# Estimates from a network trained on simulations for possibly hypothetical materials

| Crystal | Symmetry | Theory | Remark | r2SCAN band gap with spin-orbit coupling [eV] |
|---|---|---|---|---|
| Nd3AgSnS7 | P-1 | ML-r²SCAN with spin–orbit coupling | 4f levels left out | 2.05 |
| monoclinic Cl1 Cr1 La1 O4 | C2/m, #12 | ML-r²SCAN with spin–orbit coupling | - | 1.94 |